Surrogate-model predictions

Crystal, System, Theory, Result
4H-carborundum, Co–N complex (Co_i–N_i), ML-HSE06, complex binding energy for Co_i^{+} + N_i^{-} -> (Co_i–N_i)^{0} (positive = bound) 1.89 eV
α-quartz germanium(IV) oxide, "C interstitial migration, charge state 0", ML-estimated r²SCAN, migration barrier 2.25 eV